Neural-network predictions for possibly hypothetical materials (not first-principles results):

| Crystal | Space group | Case | Theory | Remark | Result |
|---|---|---|---|---|---|
| TaON | P21/c | Co on Ta's site | ML-HSE06 | further charges may be stable | (+1/0) thermodynamic transition level above the valence band edge 0.28 eV |
| Ag (111)/La-terminated La2SiO5 (010) | - | - | ML-r2SCAN+rVV10 with HSE06 band edges | - | barrier height Φ_Bn 2.65 eV |
| Eu3W(H2PO3)8·4H2O | P1 | - | ML-r2SCAN+rVV10 | - | modulus of elasticity in shear 14.9 GPa |
| Sc3HfGa4 | R3 | - | ML-r2SCAN, quasi-harmonic to first order | - | α_V/3 at room temperature (r2SCAN) 12.2 10⁻⁶/K |
| Ge2ON2 | Cmc2_1 | Ge-site Mn | ML-r2SCAN with HSE06 band edges | further charges may be stable | (0/-1) thermodynamic transition level above the valence band edge 2.70 eV |
| La2Ru5TaZr2 | P4/mbm | - | ML-r²SCAN | - | modulus of elasticity in shear 54 GPa |
| P4/mbm Mo3B2(201) on Pmc21 InGaN2(010) [wurtzite (10-10)] | - | - | ML-r2SCAN+rVV10 | this method failed a lab check | W_sep 2.84 J/m^2 |
| amorphous Si44Co41Sr15 oxide | - | - | ML-r2SCAN with HSE06's shift | a learned potential made the glass; this method failed a lab check | predicted E_g (Tauc) 4.23 eV |